HfZr6PaNi (0 0 1) surface (space group P4/mmm) | ML-RPBE | RPBE-calculated carbon adsorption energy ΔE_C*: 0.06 eV
Ca2Pt2Ga (space group C2/c), Ca vacancy diffusion, path: the easiest | ML-r²SCAN on a learned potential's paths | diffusion barrier: 0.90 eV